Values estimated by a neural network for known or invented materials:

crystal & space group & functional & interband ε2 (2 eV) \\
\hline
IrFe4Al2 & I4/mmm & ML-DFT-r2SCAN & 19.7 \\
Hf5VC6 & C2/m & ML-DFT-r2SCAN & 15.9 \\